Machine-learning estimates (not calculations).

* cubic Gd<sub>3</sub>Ga<sub>5</sub>O<sub>12</sub> (110)/orthorhombic Pb<sub>2</sub>OClF (001): ML-r2SCAN+rVV10 with HSE06 band edges (remark: 4f levels left out) VBM of Gd<sub>3</sub>Ga<sub>5</sub>O<sub>12</sub> relative to Pb<sub>2</sub>OClF -0.77 eV
* trigonal Ag<sub>2</sub>BaS<sub>2</sub> (0001)/rhombohedral GeSb<sub>2</sub>Te<sub>4</sub> (0001): ML-r2SCAN+rVV10 with HSE06 band edges VBM of Ag<sub>2</sub>BaS<sub>2</sub> relative to GeSb<sub>2</sub>Te<sub>4</sub> -0.49 eV
* SiO<sub>2</sub> (101) (P4<sub>1</sub>2<sub>1</sub>2)/rutile CoF<sub>2</sub> (100): ML-r2SCAN+rVV10 with HSE06 band edges VBM of SiO<sub>2</sub> relative to CoF<sub>2</sub> -1.59 eV
* cubic PbS (110)/orthorhombic MoO<sub>3</sub> (100): ML-r2SCAN+rVV10 with HSE06 band edges VBM of PbS relative to MoO<sub>3</sub> 3.08 eV
* Fm-3m BaO(100) on I-42d CuAlTe2(001): ML-r2SCAN+rVV10 with HSE06 band edges VBM of BaO relative to CuAlTe<sub>2</sub> 0.21 eV
* h-YInO<sub>3</sub> (10-10)/tetragonal InGaAs<sub>2</sub> (100) [zincblende (110)]: ML-r2SCAN+rVV10 with HSE06 band edges VBM of YInO<sub>3</sub> relative to InGaAs<sub>2</sub> -2.55 eV
* Ruddlesden-Popper Ba<sub>2</sub>ZrS<sub>4</sub> (110)/InSe (0001) (P-6m2): ML-r2SCAN+rVV10 with HSE06 band edges VBM of Ba<sub>2</sub>ZrS<sub>4</sub> relative to InSe -0.47 eV
* tetragonal SrO<sub>2</sub> (001)/orthorhombic Ca<sub>2</sub>Ge (001): ML-r2SCAN+rVV10 with HSE06 band edges VBM of SrO<sub>2</sub> relative to Ca<sub>2</sub>Ge -3.02 eV
* rock-salt LiI (100)/trigonal CaI<sub>2</sub> (0001): ML-r2SCAN+rVV10 with HSE06 band edges VBM of LiI relative to CaI<sub>2</sub> 0.66 eV
* cubic CuBr (110)/rhombohedral Al<sub>2</sub>O<sub>3</sub> (0001), coincidence cell 2: ML-r2SCAN+rVV10 with HSE06 band edges VBM of CuBr relative to Al<sub>2</sub>O<sub>3</sub> 2.35 eV
* R-3m Bi2Se3(0001) on C2/m As2Te3(100): ML-r2SCAN+rVV10 with HSE06 band edges VBM of Bi<sub>2</sub>Se<sub>3</sub> relative to As<sub>2</sub>Te<sub>3</sub> -0.77 eV
* cubic Si (110)/monoclinic InGa<sub>3</sub>N<sub>4</sub> (010) [wurtzite (11-20)]: ML-r2SCAN+rVV10 with HSE06 band edges VBM of Si relative to InGa<sub>3</sub>N<sub>4</sub> 1.41 eV
* F-43m ZnTe(110) on F-43m AlP(100), fit 2: ML-r2SCAN+rVV10 with HSE06 band edges VBM of ZnTe relative to AlP 0.84 eV
* tetragonal CaMoO<sub>4</sub> (101)/tetragonal Zr<sub>3</sub>GeO<sub>8</sub> (001): ML-r2SCAN+rVV10 with HSE06 band edges VBM of CaMoO<sub>4</sub> relative to Zr<sub>3</sub>GeO<sub>8</sub> 0.18 eV
* Fm-3m BaS(100) on P31c Si3N4(10-10): ML-r2SCAN+rVV10 with HSE06 band edges VBM of BaS relative to Si<sub>3</sub>N<sub>4</sub> 0.51 eV
* palmierite-type Sr<sub>3</sub>V<sub>2</sub>O<sub>8</sub> (0001)/tetragonal Ba<sub>3</sub>In<sub>2</sub>O<sub>6</sub> (001): ML-r2SCAN+rVV10 with HSE06 band edges VBM of Sr<sub>3</sub>V<sub>2</sub>O<sub>8</sub> relative to Ba<sub>3</sub>In<sub>2</sub>O<sub>6</sub> -1.15 eV
* wurtz-kesterite Ag<sub>2</sub>ZnSiS<sub>4</sub> (010)/hexagonal perovskite Ba<sub>5</sub>Nb<sub>4</sub>O<sub>15</sub> (0001): ML-r2SCAN+rVV10 with HSE06 band edges VBM of Ag<sub>2</sub>ZnSiS<sub>4</sub> relative to Ba<sub>5</sub>Nb<sub>4</sub>O<sub>15</sub> 0.09 eV
* rhombohedral MgB<sub>9</sub>N (0001)/cubic Si (110): ML-r2SCAN+rVV10 with HSE06 band edges VBM of MgB<sub>9</sub>N relative to Si -0.61 eV
* Fm-3m Ar(100) on F-43m AgI(100): ML-r2SCAN+rVV10 with HSE06 band edges VBM of Ar relative to AgI -4.97 eV
* cubic K<sub>2</sub>O (111)/rhombohedral RbHoS<sub>2</sub> (11-20), coincidence cell 2: ML-r2SCAN+rVV10 with HSE06 band edges (remark: 4f levels left out) VBM of K<sub>2</sub>O relative to RbHoS<sub>2</sub> 0.99 eV
* tetragonal AlInAs<sub>2</sub> (100) [zincblende (110)]/pyroxene-type BiGaO<sub>3</sub> (100): ML-r2SCAN+rVV10 with HSE06 band edges VBM of AlInAs<sub>2</sub> relative to BiGaO<sub>3</sub> 2.06 eV
* rhombohedral KPrS<sub>2</sub> (0001)/tetragonal BaTiO<sub>3</sub> (110): ML-r2SCAN+rVV10 with HSE06 band edges (remark: 4f levels left out) VBM of KPrS<sub>2</sub> relative to BaTiO<sub>3</sub> 2.64 eV
* sulvanite-type Cu<sub>3</sub>VSe<sub>4</sub> (110)/cubic Si (110): ML-r2SCAN+rVV10 with HSE06 band edges VBM of Cu<sub>3</sub>VSe<sub>4</sub> relative to Si -0.38 eV
* cubic Lu<sub>2</sub>O<sub>3</sub> (100)/cubic CdS (110): ML-r2SCAN+rVV10 with HSE06 band edges VBM of Lu<sub>2</sub>O<sub>3</sub> relative to CdS -0.94 eV
* X<sub>1</sub>-La<sub>2</sub>SiO<sub>5</sub> (100)/monoclinic As<sub>2</sub>Te<sub>3</sub> (100): ML-r2SCAN+rVV10 with HSE06 band edges VBM of La<sub>2</sub>SiO<sub>5</sub> relative to As<sub>2</sub>Te<sub>3</sub> -1.79 eV
* tetragonal InGaP<sub>2</sub> (112) [zincblende (110)]/cubic SnF<sub>3</sub> (100): ML-r2SCAN+rVV10 with HSE06 band edges VBM of InGaP<sub>2</sub> relative to SnF<sub>3</sub> 2.17 eV
* rhombohedral SbI<sub>3</sub> (0001)/orthorhombic AlInN<sub>2</sub> (100) [wurtzite (11-20)]: ML-r2SCAN+rVV10 with HSE06 band edges VBM of SbI<sub>3</sub> relative to AlInN<sub>2</sub> -0.61 eV
* R-3m Sr3P2O8(0001) on P4/nmm SmSF(001): ML-r2SCAN+rVV10 with HSE06 band edges (remark: 4f levels left out) VBM of Sr<sub>3</sub>P<sub>2</sub>O<sub>8</sub> relative to SmSF 0.96 eV
* Pnma CaTiO3(001) on Ibam SiS2(010), fit 3: ML-r2SCAN+rVV10 with HSE06 band edges VBM of CaTiO<sub>3</sub> relative to SiS<sub>2</sub> -0.08 eV
* trigonal SrZn<sub>2</sub>As<sub>2</sub> (0001)/rhombohedral RbHoSe<sub>2</sub> (10-14): ML-r2SCAN+rVV10 with HSE06 band edges (remark: 4f levels left out) VBM of SrZn<sub>2</sub>As<sub>2</sub> relative to RbHoSe<sub>2</sub> 1.19 eV
* orthorhombic PbZrO<sub>3</sub> (001)/cubic Ge (100), coincidence cell 2: ML-r2SCAN+rVV10 with HSE06 band edges VBM of PbZrO<sub>3</sub> relative to Ge -2.84 eV
* F-43m SiGe(110) on Fm-3m SrO(100): ML-r2SCAN+rVV10 with HSE06 band edges VBM of SiGe relative to SrO 2.38 eV